{"compound": "Ti3Y", "space_group": "R-3m", "method": "ML-DFT (r2SCAN)", "plasma frequency [eV]": 2.10}